Estimates from a network trained on simulations for possibly hypothetical materials (not simulated directly):

Formula, Symmetry, Theory, Hole mass [m_e]
PbSi3O8, Immm, ML-DFT (r2SCAN), 1.42
Ba3In2Te6, C2/c, ML-r2SCAN+rVV10, 0.87
potassium europium double molybdate (KEuMo₂O₈), "P23, no. 195", ML-DFT (r2SCAN), 17.9
C11H9ClP2, P-1, ML-r2SCAN+rVV10, 7.6